Estimates, from a fitted model

# ML-estimated Debye temperature [kelvin]; ML-estimated formation enthalpy [eV/atom]; ML-estimated total thermal conductivity [W m⁻¹ K⁻¹]
Ba0.89Ir4As3.6P8.4 [Im-3] = 374 -0.71 8.1
TbMn2B2Si = 534 -0.56 7.6
LiInGe = 308 -0.28 5.2
BaYVRu = 160 -0.06 3.25
Sm2Gd4Os4O17 = 387 -2.6 2.63
V0.88Nb0.12 [Im-3m] = 354 -0.05 25.9
NaRh2 = 307 0.01 28.6
Re0.04Mo0.96 [Im-3m] = 451 -0.01 112
Fe0.34Co0.66Sb2S4 = 240 -0.36 1.22
Dy5Re2S12 = 286 -1.7 1.84
Cu1.8Se0.3S0.7 = 247 -0.23 1.22
Nb3GaS6 = 328 -1.1 2.43
NaCo2Te3.92S0.08 = 184 -0.37 3.72
MgCd3Ge4P8 = 348 -0.24 5.8
Au4SiC4 = 195 0.47 8.1
Ge2S = 274 -0.24 4.50
TmCo2Si2 = 441 -0.76 34.1
Ti5SiB2 = 653 -0.72 21.1
Gd4Si3O12 = 447 -3.6 3.03
YZnPd = 244 -0.74 19.3
NdAl2Pt5 = 271 -1.0 23.0
Eu3O8 = 335 -2.3 3.25
CuIO2 = 214 -0.60 2.79
La0.98As0.81Te1.01Se0.2 = 245 -1.5 1.19